These calculated values have been blurred a little, so none is exact.

Our approximate r2SCAN (Ansatz, on a learned potential's structure, grain ang: 14, mesh ang: 32, relaxed ang: 9) estimate of the segregation energy normalised per defect for the O-decorated Ru (21-30) grain boundary (interstitial sites 1 and 2 occupied) is about -2.2 eV.
Based on approximate DFT (r2SCAN), the segregation energy normalised per defect for a Σ5(100) twist grain boundary in W with N at interstitial site 2 is estimated at -3.6 eV.
Our approximate r2SCAN (Ansatz, on a learned potential's structure, coarse mesh) estimate of the segregation energy normalised per defect for the Ru(11-21) GB with S_i at site 1 is -1.04 eV.
This section concerns the S-doped Cu Σ27(115) grain boundary (open substitutional site), whose segregation energy normalised per defect in approximate r2SCAN (Ansatz, on a learned potential's structure, mesh ang: 32) is -0.9 eV.
The approximate DFT (r2SCAN) data give the segregation energy normalised per defect for a Σ5(210) grain boundary in Mo with C in hole 3 and S for its tight atom as -2.21 eV.
For a system consisting of a (10-12) grain boundary in Ru with a vacancy at the expanded site, the approximate r2SCAN (Ansatz, on a learned potential's structure, coarse mesh) segregation energy normalised per defect is about -0.48 eV.
For Cu Σ27(115) GB + vacancy (loose site) + vacancy (tight site), approximate r2SCAN (VASP, on a learned potential's structure, cutoff ev: 450, mesh ang: 32) gives the segregation energy normalised per defect as about -1.1 eV.
Within approximate r2SCAN (VASP, on a learned potential's structure, cutoff ev: 450, mesh ang: 32), the segregation energy normalised per defect for a Σ5(210) grain boundary in Cu with O in hole 1 comes to about -0.90 eV.
For the C-doped Cu Σ3(112) grain boundary (interstitial site 1), the approximate LDA (Quantum ESPRESSO, on a learned potential's structure, mesh ang: 48) segregation energy normalised per defect is about -0.69 eV.
Density functional theory with approximate DFT (r2SCAN) puts the segregation energy normalised per defect for a Σ9(114) grain boundary in Mo with O in hole 3 and O for its roomy atom and O for its tight atom at -2.3 eV.
Checked the approximate r2SCAN (VASP, on a learned potential's structure, mesh ang: 27) segregation energy normalised per defect for a Σ5 twist (100) grain boundary in Cu with its roomy atom taken out and got -0.7 eV.
